Output of a DFT surrogate for possibly hypothetical materials (not first-principles results):

| Crystal | Space group | Theory | Drude plasma energy ħΩ_p [eV] |
|---|---|---|---|
| Sc5Os2Sn4 | Pbam | ML-r²SCAN | 2.85 |
| Ca2Y5Ni2Ge10 | P6/mmm | ML-r²SCAN | 2.71 |